Surrogate-model predictions

## HfZrO4 (space group Pc), Ga on Hf's site next to interstitial O, an ordered alloy
ML-predicted HSE06 results
remark: shallow levels aren't counted
transition level below conduction band (+1/-1): 4.28 eV

## zinc-blende CdTe (space group F-43m), Si on Cd's site next to interstitial Na
ML-HSE06 results
remark: shallow levels aren't counted
transition level below conduction band (+3/+1): 0.61 eV

## 4H-SiC (space group P63mc), Cd on C's site next to Mg on Si's site
ML-HSE06 results
remark: shallow levels aren't counted
transition level below conduction band (-1/-2): 1.1 eV

## α-Al2O3, Cr(i)–La(Al) pair
ML-predicted HSE06 results
remark: shallow levels aren't counted
transition level below conduction band (+2/+1): 4.55 eV

## zinc blende SiGe (space group F-43m), Mn(i)–Ag(Si) pair, compositionally ordered alloy
ML-estimated HSE06 results
remark: shallow levels aren't counted
transition level below conduction band (0/-1): 0.28 eV

## zinc-blende GaAs (space group F-43m), S on As's site next to interstitial Li
ML-estimated HSE06 results
remark: shallow levels aren't counted
transition level below conduction band (+2/0): 0.21 eV

## cubic ZnTe, Ni(i)–P(Te) pair
estimated HSE06 results
remark: shallow levels aren't counted
transition level below conduction band (0/-1): 1.35 eV

## monoclinic HfO2, H(i)–Ti(Hf) pair
surrogate HSE06 results
remark: shallow levels aren't counted
transition level below conduction band (-2/-3): 0.11 eV

## wurtzite AlN, P(Al)–Hf(Al) pair
surrogate HSE06 results
remark: shallow levels aren't counted
transition level below conduction band (+3/+1): 2.55 eV

## beta-Si3N4, N(i)–Ta(Si) pair
ML-predicted HSE06 results
remark: shallow levels aren't counted
transition level below conduction band (+2/+1): 5.47 eV

## alpha-quartz SiO2 (space group P3221), Sb on Si's site next to interstitial O
ML-estimated HSE06 results
remark: shallow levels aren't counted
transition level below conduction band (-1/-3): 0.71 eV

## diamond cubic Si (space group Fd-3m), Co(i)–Co(i) pair
ML-predicted HSE06 results
remark: shallow levels aren't counted
transition level below conduction band (+2/+1): 0.5 eV

## tetragonal SrTiO3 (space group I4/mcm), P on O's site next to Sn on Ti's site
ML-predicted HSE06 results
remark: shallow levels aren't counted
transition level below conduction band (+1/-1): 1.32 eV

## 2H-MoS2 (space group P63/mmc), F on S's site next to Li on Mo's site
estimated HSE06 results
remark: shallow levels aren't counted
transition level below conduction band (-1/-2): 0.76 eV

## wurtzite ZnO, Li(i)–Si(O) pair
ML-HSE06 results
remark: shallow levels aren't counted
transition level below conduction band (+3/+1): 1.94 eV

## Si2N2O (space group Cmc21), C(i)–Cl(N) pair
ML-HSE06 results
remark: shallow levels aren't counted
transition level below conduction band (+1/0): 3.96 eV

## InGaZnO4 (space group P2/m), W(In)–Re(In) pair, compositionally ordered alloy
estimated HSE06 results
remark: shallow levels aren't counted
transition level below conduction band (+4/+3): 1.45 eV

## rutile SnO2 (space group P42/mnm), Nb on Sn's site next to Sr on Sn's site
ML-estimated HSE06 results
remark: shallow levels aren't counted
transition level below conduction band (+1/0): 2.33 eV

## C (space group Fd-3m), Al on C's site next to Ti on C's site
ML-HSE06 results
remark: shallow levels aren't counted
transition level below conduction band (0/-1): 1.49 eV

## sphalerite (ZnS), Na(Zn)–Na(Zn) pair
surrogate HSE06 results
remark: shallow levels aren't counted
transition level below conduction band (-1/-2): 2.91 eV

## alpha-GaN, Na(i)–Li(Ga) pair
ML-estimated HSE06 results
remark: shallow levels aren't counted
transition level below conduction band (+1/0): 3.1 eV

## h-BN (space group P63/mmc), Ca on B's site next to Se on N's site
ML-estimated HSE06 results
remark: shallow levels aren't counted
transition level below conduction band (+1/0): 4.1 eV

## β-Ga2O3 (space group C2/m), Be on Ga's site next to interstitial Ni
ML-HSE06 results
remark: shallow levels aren't counted
transition level below conduction band (+2/+1): 3.97 eV

## diamond-cubic Ge (space group Fd-3m), interstitial Co next to interstitial Cu
estimated HSE06 results
remark: shallow levels aren't counted
transition level below conduction band (+2/0): 0.1 eV